{"formula": "Ta (111)/1L-SnO", "xc": "ML-r2SCAN+rVV10", "unrelaxed work of separation W_sep [J/m2]": 2.3}
{"formula": "KLaO₂ (0001) [R-3m]/Ag₂O₃ (110) [Fdd2] interface", "xc": "ML-r2SCAN+rVV10", "remark": "this method failed a lab check", "ideal work of separation [J/m2]": 1.3}
{"formula": "K4SnSe4", "sg": "Pnma", "case": "(121) surface, from the bulk band edges", "xc": "ML-r2SCAN", "ionization energy [eV]": 4.2}
{"formula": "Co₂BeB₂", "sg": "P4/mbm", "xc": "ML-r2SCAN", "remark": "without LO-TO splitting", "highest phonon wavenumber at q = 0 (without LO–TO splitting) [cm^-1]": 861}
{"formula": "amorphous Ta53Mg32Al15 oxide", "xc": "ML-r2SCAN+rVV10", "remark": "a learned potential made the glass", "modulus of elasticity in tension [GPa]": 109}
{"formula": "CuMoO₃", "sg": "P-1", "xc": "ML-r2SCAN", "B0 [GPa]": 110}
{"formula": "LaTi₂As₄", "sg": "Pnma", "case": "neutral v_As, As-rich", "xc": "ML-r2SCAN", "E_f [eV]": 1.6}
{"formula": "CoHg₂AsO₆", "sg": "P1", "xc": "ML-HSE06", "electronic contribution to the dielectric constant": 5.4}
{"formula": "Ca₂Co₃O₈", "sg": "P-1", "xc": "ML-r2SCAN+U", "modulus of rigidity (G) [GPa]": 63}
{"formula": "LiSr₄Mo₂N₇", "sg": "P2/c", "xc": "ML-r2SCAN", "B0 [GPa]": 75}
{"formula": "amorphous Sc39Si35B26 oxide", "xc": "ML-r2SCAN+rVV10", "remark": "a learned potential made the glass", "mass density [g/cm³]": 2.8}
{"formula": "C₁₅H₂₁N₂P", "sg": "P-1", "xc": "ML-r2SCAN+rVV10", "estimated VBM–CBM gap [eV]": 3.5}